Input parameters for CaZn0.1Mg1.9Bi2: ML-estimated Debye temperature θ_D = 237 kelvins

Panel (b): PbNi2Se4, room-temperature ML-estimated Debye characteristic temperature 163 kelvin.

Moreover, Ba0.89Rh0.25Ir3.75P12 has an ML-estimated Debye temperature of 360 K.

SrSi1.98Ge0.02 has an ML-estimated Debye temperature of 395 K.

"SmHo5Co","ML-estimated Debye temperature","166 K"

Hf0.01Zr0.99Ge2 has an ML-estimated Debye temperature θ_D that is 418 K.

> what's the room-temperature ML-estimated Debye temperature of Ba0.02Sr2Mn0.98Zn2As2O2?
226 K

The standard ML-estimated Debye temperature of Fe0.73Pd0.27 is 358 K.

Hint: EuAu2Sb2 (space group I4/mmm) has an ML-estimated Debye temperature of 156 kelvins.

The ML-estimated Debye temperature Θ_D shown by As2PdTm2 is 310 K.